Calculated results with some random noise added

Compound & Symmetry & System & Method & Remark & Result \\
\hline
cubic indium(III) phosphide & F-43m & pair made of P-site O and an In vacancy defect & approximate hybrid DFT (HSE06) & O_P–v_In can rearrange into a lower defect; v_In can rearrange into a lower defect & binding energy (O_P• + v_In′′′ ⇌ (O_P-v_In)′′, positive = bound) 2.54 eV \\
m-hafnia & - & Hf-site Mg & approximate hybrid DFT (HSE06) & the host may rearrange around Mg_Hf(+2); the host may rearrange around Mg_Hf(+1) & (2+/+) double donor level above the valence band 0.17 eV \\